{"compound": "amorphous Co39Fe33B14Nb14", "method": "ML-r2SCAN", "remark": "a learned potential made the glass; the modulus is about 15% above a fully relaxed glass's", "modulus of elasticity [GPa]": 165}
{"compound": "Al0.45Hf0.34Y0.21O1.67 glass", "method": "ML-r2SCAN+rVV10", "remark": "a learned potential made the glass", "modulus of elasticity [GPa]": 140}
{"compound": "H0.6Si0.15C0.14P0.11 glass (mass density 2.296 g cm⁻³)", "method": "ML-r2SCAN+rVV10", "remark": "a learned potential made the glass", "modulus of elasticity [GPa]": 116}
{"compound": "aluminum boron oxynitride glass (B/(Al+B) = 0.08, N/(N+O) = 0.55)", "method": "ML-r2SCAN+rVV10", "remark": "a learned potential made the glass", "modulus of elasticity [GPa]": 199}
{"compound": "Ta0.56Na0.31Hf0.13O1.82 glass", "method": "ML-r2SCAN+rVV10", "remark": "a learned potential made the glass", "modulus of elasticity [GPa]": 79}
{"compound": "Ti0.87Nb0.13O2.06 glass", "method": "ML-r2SCAN+rVV10", "remark": "a learned potential made the glass", "modulus of elasticity [GPa]": 117}
{"compound": "amorphous Si69Ba31 oxynitride with 52% N", "method": "ML-r2SCAN+rVV10", "remark": "a learned potential made the glass", "modulus of elasticity [GPa]": 87}
{"compound": "silicon-carbon-nitrogen-hydrogen glass (27 at.% Si, 38 at.% C, 12 at.% N and 23 at.% H, mass density 2.577 g cm⁻³)", "method": "ML-r2SCAN+rVV10", "remark": "a learned potential made the glass", "modulus of elasticity [GPa]": 217}
{"compound": "amorphous Hf57Cu27Si16 oxide", "method": "ML-r2SCAN+rVV10", "remark": "a learned potential made the glass", "modulus of elasticity [GPa]": 118}
{"compound": "amorphous Se50Ge24Ag19Zn7 oxide", "method": "ML-r2SCAN+rVV10", "remark": "a learned potential made the glass", "modulus of elasticity [GPa]": 44}
{"compound": "Zr0.72Te0.24Hf0.04O2 glass", "method": "ML-r2SCAN+rVV10", "remark": "a learned potential made the glass", "modulus of elasticity [GPa]": 103}
{"compound": "amorphous Ta80C14Ba6 oxynitride with 30% N", "method": "ML-r2SCAN+rVV10", "remark": "a learned potential made the glass", "modulus of elasticity [GPa]": 108}
{"compound": "Ti0.36Ge0.26Nb0.25Te0.13O2.12 glass", "method": "ML-r2SCAN+rVV10", "remark": "a learned potential made the glass", "modulus of elasticity [GPa]": 74}
{"compound": "Ti0.66Nb0.31Si0.03O2.16 glass", "method": "ML-r2SCAN+rVV10", "remark": "a learned potential made the glass", "modulus of elasticity [GPa]": 102}
{"compound": "Te0.48Se0.48Ge0.04 glass", "method": "ML-r2SCAN+rVV10", "remark": "a learned potential made the glass", "modulus of elasticity [GPa]": 16}
{"compound": "Ti0.77Zr0.23Ox glass", "method": "ML-r2SCAN+rVV10", "remark": "a learned potential made the glass", "modulus of elasticity [GPa]": 128}